Predictions of a model fitted to DFT for materials that may not exist:

With ML-r2SCAN, we obtain for a neutral vacant gallium site in hexagonal Zn2GaC in P6_3/mmc, hexagonal (μ_Ga at the Ga-rich limit) an E_form of 0.5 eV.